Estimates, from a fitted model

Columns: ML-estimated lattice constant a [angstroms]; ML-estimated Debye temperature θ_D [kelvin]
CuZn2Sn [Fm-3m]: 6.6 252
DyCu1.86Ga10.14 [I4/mmm]: 7.2 301
LaNi₂.₀₉Mn₂.₉₁ [P6/mmm, #191]: 5.97 285
TeAlNi2 [Fm-3m]: 5.87 226
Ta4.5Nb0.5Si3 [I4/mcm]: 7.1 403
Ca₁.₉₄Ba₀.₀₆Pt₃O₈ [R3̄m, #166]: 6.7 337
Ge₁₂InCo₄W₇ [P4/m, #83]: 6.9 382
ErNb₂Si₂ [I4/mmm, #139]: 4.88 404
Rb2Pb(VO4)2 [R-3m]: 6.21 265
RbSbO₃ [P6₃22, #182]: 5.33 330
Hf₀.₂V₀.₈ [P6₃/mmc, #194]: 5.96 267
SrBe₂P₁.₉₆Bi₀.₀₄ [I4/mcm, #140]: 4.30 472
SmTlMo [P6̄2m, #189]: 7.5 204
Mn₃Cu₀.₄₇Ni₀.₅₃N₀.₉₃ [Pm3̄m, #221]: 3.87 421
Li₃AgSn₂ [Fd3̄m, #227]: 8.2 263
LaNaBi [P-62m]: 6.3 182
GaAs₀.₆₇P₀.₃₃ [F4̄3m, #216]: 5.47 369
Co₄SnPt [F4̄3m, #216]: 5.89 314
VCo₂In [Fm3̄m, #225]: 6.03 381
Cs₂GeBr₆ [Fm3̄m, #225]: 11.1 120
Lu₃Fe₂₉Ge₄B₁₀ [P4/nmm, #129]: 8.7 456
YSb₁₂Os₄ [Im3̄, #204]: 9.2 273
Ge₃Rh [Im3̄, #204]: 6.9 332
Hf₃O₁₀Sr₄ [I4/mmm, #139]: 4.13 477
Ag₃Li₃In₂F₁₂ [Ia3̄d, #230]: 8.6 277
RbGe₈Fe₇ [P6₃mc, #186]: 6.4 361
BiS₂O [P3̄m1, #164]: 4.51 199
Sr9Hg7O15Cl2 [P6/mmm]: 7.4 227
Mg₀.₄Co₀.₆S [P4/nmm, #129]: 4.42 366
ZrRhC [P6̄2m, #189]: 5.36 379
Na6CdSe4 [P63mc]: 9.0 230
MgB2Ru3 [P6/mmm]: 5.71 451